A fitted model's guesses for materials that may not exist (not simulated directly)

Calculations on rhombohedral CuSc<sub>2</sub>AsS<sub>2</sub> [R3m, #160] with ML-r²SCAN (remark: without LO-TO splitting) yield a top zone-centre optical mode of 343 cm^-1.

With ML-r²SCAN+U, we obtain for triclinic La<sub>2</sub>MgFeO<sub>6</sub> [P-1, #2] (remark: without LO-TO splitting) a top zone-centre optical mode of 717 cm^-1.

With ML-r²SCAN, we obtain for monoclinic strontium hydroxide iodide [P2<sub>1</sub>, #4] (remark: without LO-TO splitting) a top zone-centre optical mode of 3643 cm^-1.

Calculations on Na2MgF4 [P21/c] with ML-r²SCAN (remark: without LO-TO splitting) yield a top zone-centre optical mode of 524 cm^-1.

Calculations on triclinic Ca<sub>3</sub>La<sub>3</sub>Ta<sub>2</sub>S<sub>12</sub> [P1, #1] with ML-r²SCAN (remark: without LO-TO splitting) yield a top zone-centre optical mode of 387 cm^-1.

Calculations on rhombohedral Fe<sub>3</sub>AgAsS<sub>5</sub> [R-3, #148] with ML-r²SCAN+rVV10 (remark: without LO-TO splitting) yield a top zone-centre optical mode of 403 cm^-1.

Calculations on tetragonal ThMn<sub>2</sub>Si<sub>2</sub> [I4/mmm, #139] with ML-r²SCAN (remark: without LO-TO splitting) yield a top zone-centre optical mode of 360 cm^-1.

Calculations on monoclinic K<sub>2</sub>LuBr<sub>5</sub> [Cc, #9] with ML-r²SCAN+rVV10 (remark: without LO-TO splitting) yield a top zone-centre optical mode of 193 cm^-1.

With ML-r²SCAN+U, we obtain for monoclinic Ca<sub>5</sub>TiIn<sub>2</sub>FeO<sub>11</sub> [C2/m, #12] (remark: without LO-TO splitting) a top zone-centre optical mode of 654 cm^-1.

With ML-r²SCAN, we obtain for rhombohedral AgZn<sub>2</sub>AlS<sub>4</sub> [R-3, #148] (remark: without LO-TO splitting) a top zone-centre optical mode of 453 cm^-1.

With ML-r²SCAN, we obtain for monoclinic BeMnSiO<sub>4</sub>(OH) [P2<sub>1</sub>/c, #14] (remark: without LO-TO splitting) a top zone-centre optical mode of 3447 cm^-1.

With ML-r²SCAN, we obtain for monoclinic Y<sub>3</sub>ScTi<sub>4</sub>O<sub>14</sub> [C2/c, #15] (remark: without LO-TO splitting) a top zone-centre optical mode of 795 cm^-1.

Calculations on orthorhombic magnesium orthogermanate [Imma, #74] with ML-r²SCAN (remark: without LO-TO splitting) yield a top zone-centre optical mode of 738 cm^-1.

Calculations on orthorhombic GdVO<sub>3</sub> with ML-r²SCAN+U (remark: without LO-TO splitting) yield a top zone-centre optical mode of 668 cm^-1.

With ML-r²SCAN+rVV10, we obtain for orthorhombic InSnCP [Pmn2<sub>1</sub>, #31] (remark: without LO-TO splitting) a top zone-centre optical mode of 632 cm^-1.

With ML-r²SCAN+rVV10, we obtain for triclinic C<sub>13</sub>H<sub>10</sub>BrN<sub>3</sub>O<sub>3</sub> [P-1, #2] (remark: without LO-TO splitting) a top zone-centre optical mode of 3199 cm^-1.